Properties predicted by machine learning for materials that may not exist:

Formula & Functional & Remark & Zero-frequency dielectric constant \\
\hline
amorphous Zn29Ga8Se28Te35 & ML-r2SCAN & a learned potential made the glass & 16.3 \\